A fitted model's guesses for known or invented materials (not simulated directly).

Crystal; Space group; Functional; Remark; Result
Y2In2S; #166; ML-r²SCAN; -; rigidity modulus 26.1 GPa
amorphous Si67La24Y9 oxide; -; ML-HSE; a learned potential made the glass; predicted bandgap with tail states 5.83 eV
MgZnSi2P4; #82; ML-r2SCANh; -; optical dielectric constant 8.2
In0.1875Ga0.8125As0.6875Sb0.3125–InAlP (In content 75%) heterointerface (substrate: InP(001)); -; ML-HSE06 + spin-orbit coupling; this method failed a lab check; valence band offset (first layer relative to the second layer) 0.80 eV
Al0.82Y0.1La0.08O0.879N0.414 glass; -; ML-r²SCAN; a learned potential made the glass; total dielectric constant (electronic + ionic) 11.9
Y6RuO12(10-1); #2; ML-r²SCAN; -; surface energy σ 1.08 J/m^2
In25Se75 glass; -; ML-r2SCAN+rVV10; a learned potential made the glass; modulus of elasticity 23.8 GPa
Te0.71Ta0.29O1.33N0.543 glass; -; ML-r²SCAN; a learned potential made the glass; formation energy E_f -1.49 eV per atom